{"formula": "Dy3NbV3RhO16", "sg": "P-1, triclinic", "xc": "ML-r2SCAN", "mh [m_e]": 7.6}
{"formula": "NaInSiF6", "sg": "P312, trigonal", "xc": "ML-r2SCAN", "mh [m_e]": 1.97}
{"formula": "NaPb2LaCl8", "sg": "P2/m", "xc": "ML-r2SCAN+rVV10", "mh [m_e]": 1.40}
{"formula": "SeP", "sg": "C2/m, monoclinic", "xc": "ML-r2SCAN+rVV10", "mh [m_e]": 0.78}
{"formula": "BaLa2Tm2Sc2S10", "sg": "Amm2", "xc": "ML-r2SCAN+rVV10", "mh [m_e]": 0.82}
{"formula": "ZnGa2I4", "sg": "I-42m, tetragonal", "xc": "ML-r2SCAN+rVV10", "mh [m_e]": 0.76}
{"formula": "NaSrNiN2", "sg": "P2/m, monoclinic", "xc": "ML-r2SCAN", "mh [m_e]": 2.34}
{"formula": "Mg10In4Ga6S25", "sg": "P-3m1, trigonal", "xc": "ML-r2SCAN+rVV10", "mh [m_e]": 2.77}
{"formula": "Cs2UO2(NO3)4", "sg": "P21/c", "xc": "ML-r2SCAN+rVV10", "mh [m_e]": 36}
{"formula": "LiTiV2F15", "sg": "P21, monoclinic", "xc": "ML-r2SCAN+U+rVV10", "mh [m_e]": 23.6}
{"formula": "CaBiO2I", "sg": "Cmcm, orthorhombic", "xc": "ML-r2SCAN", "mh [m_e]": 1.44}
{"formula": "RbPaPuO6", "sg": "Imma, orthorhombic", "xc": "ML-r2SCAN", "mh [m_e]": 7.7}
{"formula": "FeCo3Ni2PtO9", "sg": "C2, monoclinic", "xc": "ML-r2SCAN+U", "mh [m_e]": 3.15}
{"formula": "CsRbLiPO4", "sg": "P21/c, monoclinic", "xc": "ML-r2SCAN", "mh [m_e]": 12.3}
{"formula": "PdGeSe", "sg": "Pca21, orthorhombic", "xc": "ML-r2SCAN", "mh [m_e]": 0.40}
{"formula": "C24H30O18P6Tb2", "sg": "P-1", "xc": "ML-r2SCAN+rVV10", "mh [m_e]": 7.0}